{"compound": "MgVSe2", "space_group": "R-3m", "method": "ML-HSE06", "electronic contribution to the dielectric constant": 6.97}
{"compound": "W50Fe35Hf15 metallic glass (at.%)", "method": "ML-r2SCAN", "remark": "a learned potential made the glass", "mass density [g/cm^3]": 15.00}
{"compound": "monolayer Bi2Se3 on Cd(10-10)", "method": "ML-r2SCAN+rVV10", "energy per unit area to separate the interface into unrelaxed slabs [J m⁻²]": 0.45}
{"compound": "TaAl3 on AlP(001)", "method": "ML-r2SCAN with HSE06 band edges", "remark": "this method failed a lab check", "electron injection barrier [eV]": 0.44}
{"compound": "Na4U3HfN8", "space_group": "R-3m", "system": "(01-12) slab", "method": "ML-RPBE", "adsorption energy of atomic nitrogen at the GGA-RPBE level [eV]": 1.00}
{"compound": "a-Ge19Te30Se51 (at.%)", "method": "ML-r2SCAN", "remark": "a learned potential made the glass", "low-frequency dielectric constant": 13.4}
{"compound": "SrCa2Cu", "space_group": "P4/mmm", "method": "ML-r2SCAN", "plasma energy ħω_p [eV]": 4.03}
{"compound": "LuScP2", "space_group": "I4_1/amd", "system": "(100) slab", "method": "ML-r2SCAN", "surface energy [J m⁻²]": 0.83}
{"compound": "ZrSiGePbO8", "space_group": "I-4m2", "system": "O_i diffusion, path: the easiest", "method": "ML-HSE06 on a learned potential's paths", "E_mig [eV]": 1.25}
{"compound": "Pd4InSi3", "space_group": "R-3m", "method": "ML-r2SCAN", "predicted energy gap [eV]": 0.00}
{"compound": "TmNb2BiO8", "space_group": "P-3m1", "method": "ML-r2SCAN", "orientation-averaged linear expansion coefficient α(300 K) [ppm/K]": 2.7}
{"compound": "MgNiCo5O12", "space_group": "P1", "method": "ML-r2SCAN+U", "remark": "without LO-TO splitting", "highest Γ-point phonon frequency [cm^-1]": 656}
{"compound": "Na2MgGa5PdO11", "space_group": "P3m1", "method": "ML-HSE06", "predicted energy gap [eV]": 1.83}
{"compound": "Be4Si3GeO12", "space_group": "Pm-3m", "method": "ML-r2SCAN", "remark": "without LO-TO splitting", "highest Γ-point phonon frequency [cm^-1]": 1084}
{"compound": "Ti", "space_group": "P6_3/mmc", "system": "dilute Zr impurity", "method": "ML-r2SCAN", "solution energy E_sol (elemental solute reference) [eV]": 0.32}
{"compound": "Cu(110) on top of AlGaN2(010) [wurtzite (10-10)]", "method": "ML-r2SCAN+rVV10 with HSE06 band edges", "remark": "this method failed a lab check", "electron injection barrier [eV]": 2.19}